- HfTi<sub>6</sub>ZnGa<sub>5</sub>Ru (space group #143): ML-DFT-r2SCAN absorption cross section per unit volume of a small sphere in water from 700 to 1350 nm 4.52 μm²/μm³
- Sr4Fe2As5 (space group P2/m): ML-r2SCAN+rVV10 absorption cross section per unit volume of a small sphere in water from 700 to 1350 nm 5.61 μm²/μm³
- intermetallic Mg<sub>3</sub>InCu<sub>2</sub> (space group #65): ML-DFT-r2SCAN absorption cross section per unit volume of a small sphere in water from 700 to 1350 nm 1.98 μm²/μm³
- Sr4Al13GaIr3Pd3 (space group R3m): ML-DFT-r2SCAN absorption cross section per unit volume of a small sphere in water from 700 to 1350 nm 6.08 μm²/μm³
- Pr3MnGe2Cl2 (space group P-3m1): ML-r2SCAN+rVV10 absorption cross section per unit volume of a small sphere in water from 700 to 1350 nm 5.46 μm²/μm³
- Mg<sub>3</sub>BeCoSi<sub>2</sub>Ru<sub>2</sub> (space group #1): ML-DFT-r2SCAN absorption cross section per unit volume of a small sphere in water from 700 to 1350 nm 5.27 μm²/μm³
- intermetallic La<sub>2</sub>ZnGa<sub>2</sub> (space group #12): ML-DFT-r2SCAN absorption cross section per unit volume of a small sphere in water from 700 to 1350 nm 4.93 μm²/μm³
- Sc2Zn (space group P-62m): ML-DFT-r2SCAN absorption cross section per unit volume of a small sphere in water from 700 to 1350 nm 5.17 μm²/μm³
- La2PdAu2 (space group C2/m): ML-DFT-r2SCAN absorption cross section per unit volume of a small sphere in water from 700 to 1350 nm 6.60 μm²/μm³
- Ag2Au2Pt3 (space group C2): ML-DFT-r2SCAN absorption cross section per unit volume of a small sphere in water from 700 to 1350 nm 3.94 μm²/μm³
- TiV<sub>4</sub>B<sub>2</sub> (titanium vanadium boride) (space group #65): ML-DFT-r2SCAN absorption cross section per unit volume of a small sphere in water from 700 to 1350 nm 4.28 μm²/μm³
- Al4Zn6Ga7Ag (space group Fmm2): ML-DFT-r2SCAN absorption cross section per unit volume of a small sphere in water from 700 to 1350 nm 1.14 μm²/μm³